Machine-learning estimates, not calculations

Formula & Space group & Case & Theory & Remark & Result \\
\hline
indium(III) phosphide (InP) & - & interstitial F atom paired with a substitutional Ga impurity at the P site ($\mathrm{F_{i}}$–$\mathrm{Ga_{P}}$) & ML-DFT-HSE06 & - & binding energy (positive if they attract) (Ga_P(+1) + F_i(-1) → Ga_P–F_i(0)) 0.85 eV \\
monoclinic HfO2 & P21/c & Se on O's site next to interstitial F & surrogate DFT-HSE06 & - & binding energy (positive if they attract) (between neutral defects) 1.42 eV \\
gallium(III) nitride (GaN) & - & substitutional F impurity at the N site paired with a substitutional C impurity at the Ga site ($\mathrm{F_{N}}$–$\mathrm{C_{Ga}}$) & estimated DFT-HSE06 & - & binding energy (positive if they attract) (C_Ga(+1) + F_N(0) + e⁻ → C_Ga–F_N(0)) 2.12 eV \\
cubic diamond (carbon) & - & substitutional Si paired with substitutional N ($\mathrm{Si_{C}}$–$\mathrm{N_{C}}$) & surrogate DFT-HSE06 & shallow levels aren't counted & transition level above valence band (+1/0) 3.58 eV \\